Approximate values from a learned model for real and hypothetical materials (not simulated directly).

| formula | theory | remark | ideal work of separation [J/m^2] |
|---|---|---|---|
| Mo$_3$Ge(100) [Pm$\bar{3}$n]/CuInTe$_2$(110) [I$\bar{4}$2d] | ML-r2SCAN+rVV10 | this method failed a lab check | 2.08 |
| MgTiO$_3$(0001) [R$\bar{3}$]/MgO(100) [Fm$\bar{3}$m], lattice match 2 | ML-r2SCAN+rVV10 | this method failed a lab check | 1.03 |
| In(001) [I4/mmm]/Ca$_3$V$_2$O$_8$(100) [C2/m] | ML-r2SCAN+rVV10 | this method failed a lab check | 0.48 |
| Ta$_2$Si(112) [I4/mcm]/BaAg$_5$(0001) [P6/mmm] | ML-r2SCAN+rVV10 | this method failed a lab check | 2.55 |
| Y$_2$C$_3$(100) [I$\bar{4}$3d]/Sr$_3$BiN(110) [Pm$\bar{3}$m] | ML-r2SCAN+rVV10 | this method failed a lab check | 1.20 |
| ScAl$_3$(110) [Pm$\bar{3}$m]/CaF$_2$(111) [Fm$\bar{3}$m] | ML-r2SCAN+rVV10 | this method failed a lab check | 0.67 |
| Pd$_3$Te$_2$(010) [Cmcm]/ZnS(110) [F$\bar{4}$3m] | ML-r2SCAN+rVV10 | this method failed a lab check | 0.74 |
| KAuO$_2$(011) [Pmmm]/AlP(110) [F$\bar{4}$3m] | ML-r2SCAN+rVV10 | this method failed a lab check | 1.24 |
| NiAl(110) [Pm$\bar{3}$m]/Si$_2$CN$_4$(100) [Aea2], lattice match 2 | ML-r2SCAN+rVV10 | this method failed a lab check | 1.31 |
| P63/mmc Ti2GaN(0001) on Fd-3m Ge(110), fit 3 | ML-r2SCAN+rVV10 | this method failed a lab check | 3.63 |
| MgMoN$_2$(10$\bar{1}$0) [P6$_3$/mmc]/Bi$_2$Se$_3$O$_{10}$(100) [C2/c] | ML-r2SCAN+rVV10 | this method failed a lab check | 1.26 |
| V$_3$Ge(100) [Pm$\bar{3}$n]/TlF(100) [Pbcm] | ML-r2SCAN+rVV10 | this method failed a lab check | 1.02 |
| MnAl(201) [P4/mmm]/LaSF(001) [P4/nmm] | ML-r2SCAN+rVV10 | this method failed a lab check | 1.24 |
| ZnGeAs$_2$(110) [I$\bar{4}$2d]/ScAlN$_2$(010) [Pmc2$_1$] [wurtzite (10-10)] | ML-r2SCAN+rVV10 | this method failed a lab check | 1.53 |
| BaTe(100) [Fm$\bar{3}$m]/GaN(0001)A [P6$_3$mc] | ML-r2SCAN+rVV10 | this method failed a lab check | 1.27 |
| Ca(111) [Fm$\bar{3}$m]/YPO$_4$(100) [I4$_1$/amd] | ML-r2SCAN+rVV10 | this method failed a lab check | 1.03 |